1. FeNb2Se4 (C2/m), (1 1 2) facet: ML-RPBE adsorption energy of H by RPBE 0.09 eV
2. a-La0.9Be0.1O1.45 deposited on 4H-SiC: ML-r²SCAN with hybrid band edges (remark: a learned potential made the glass; this method failed a lab check) electron barrier 0.23 eV